Estimated by a model fitted to DFT

We ran ML-estimated HSE06 on interstitial Cu next to interstitial N in wurtzite ZnO (P63mc) and found that its binding energy (positive if they attract) (Fermi level at the valence band's top) is -1.01 eV. We ran surrogate HSE06 on Cl on Se's site next to interstitial C in zinc-blende ZnSe (F-43m) and found that its binding energy (positive if they attract) (Fermi level at mid-gap) is 0.44 eV.